Rough figures, taken from calculations and perturbed at random

monoclinic HfO2 (space group P21/c), sulfur on the oxygen site next to an yttrium atom occupying a hafnium site; approximate HSE06 (remark: S_O–Y_Hf(+7) may not be converged; S_O(+8) may not be converged; a level of S_O–Y_Hf may be missing); fixed-charge binding energy for S_O(+8) + Y_Hf(-1) → S_O–Y_Hf(+7) 1.51 eV